# ML estimates for real and hypothetical materials (not calculations)

| crystal | symmetry | theory | result |
|---|---|---|---|
| tetragonal CoLa<sub>2</sub>Pd | P4/mmm, tetragonal | ML-r²SCAN | intraband plasma frequency 4.13 eV |
| orthorhombic Ge<sub>2</sub>PtTm | Immm, orthorhombic | ML-r²SCAN | intraband plasma frequency 3.44 eV |
| tetragonal AgNiPa<sub>2</sub> | P4/mmm, tetragonal | ML-r2SCAN, from the Fermi surface | mean intraband plasma frequency 4.75 eV |
| monoclinic Ag<sub>2</sub>As<sub>2</sub>Se<sub>5</sub> | C2/m, monoclinic | ML-r2SCAN+rVV10 | intraband plasma frequency 2.05 eV |
| orthorhombic AuGaPt | Imm2, orthorhombic | ML-r²SCAN | intraband plasma frequency 6.46 eV |
| LaNbSi | Pnma | ML-r²SCAN | intraband plasma frequency 2.13 eV |
| orthorhombic Ca<sub>2</sub>Mn<sub>2</sub>O<sub>12</sub>Pa<sub>3</sub>Sr | Amm2, orthorhombic | ML-r²SCAN | intraband plasma frequency 0.86 eV |
| BaMnGaSb2Rh4 | Cm | ML-r2SCAN+rVV10, from the Fermi surface | mean intraband plasma frequency 2.77 eV |
| trigonal Al<sub>6</sub>ErSr<sub>2</sub> | P-3m1, trigonal | ML-r²SCAN | intraband plasma frequency 3.80 eV |
| Sc12Sb3Te18Se2 | Cm | ML-r²SCAN | intraband plasma frequency 1.67 eV |
| orthorhombic Co<sub>6</sub>Cu<sub>4</sub>FeGe<sub>10</sub> | Cmmm, orthorhombic | ML-r²SCAN | intraband plasma frequency 3.09 eV |
| monoclinic P<sub>2</sub>S<sub>3</sub>Sc<sub>12</sub>SeTe<sub>6</sub> | Cc, monoclinic | ML-r²SCAN | r2SCAN plasma frequency 2.11 eV |
| monoclinic Co<sub>2</sub>La<sub>3</sub>Zn<sub>4</sub> | C2/m, monoclinic | ML-r²SCAN | intraband plasma frequency 2.34 eV |
| Y8Si2SnGe3 | P1 | ML-r²SCAN | intraband plasma frequency 1.41 eV |
| Mg8Sc12IrS3 | P-62m | ML-r²SCAN | intraband plasma frequency 2.07 eV |
| orthorhombic HfIr<sub>6</sub>Mg<sub>5</sub> | Cmmm, orthorhombic | ML-r²SCAN | intraband plasma frequency 6.50 eV |